Machine-learning estimates, not calculations

Q: What does ML-r2SCAN+rVV10 give for RuSb2 (110) on top of K3AuO (110)?
A: The work of separation is 0.81 J/m².

Q: What does ML-r2SCAN+rVV10 give for Au (111) on top of ZnSe (100) (remark: this method failed a lab check: work of separation)?
A: The work of separation is 0.98 J/m².

Q: What does ML-r2SCAN+rVV10 give for YH2 (111) on top of NaBiO3 (0001) (remark: this method failed a lab check: work of separation)?
A: The work of separation is 5.82 J/m².

Q: What does ML-r2SCAN+rVV10 give for cubic ZnS (100) on top of CaHBr (001)?
A: The work of separation is 0.38 J/m².

Q: What does ML-r2SCAN+rVV10 give for Pm-3m Ca3SnO(110) on Pnna BiNbO4(110)?
A: The work of separation is 1.37 J/m².

Task: estimate the ML-r2SCAN+rVV10 result for Ti (0001) on top of BaO-terminated cubic perovskite-structured BaSnO3 (001) (remark: this method failed a lab check: a work of adhesion's change between two substrates).
Answer: work of separation 1.58 J/m²

Q: What does ML-r2SCAN+rVV10 give for CeO2 (110) on top of NdAlO3 (10-14)?
A: The work of separation is 1.69 J/m².

Q: What does ML-r2SCAN+rVV10 give for P4/mmm CoPt(001) on P63/mmc SrCuAs(10-10) (remark: this method failed a lab check: work of separation)?
A: The work of separation is 2.14 J/m².